# Estimates from a network trained on simulations for real and hypothetical materials (not calculations)

ML-r2SCAN meta-GGA predicts that O32 Pb2 Si15 in P1, no. 1 has an electron effective mass of 2.05 m_e.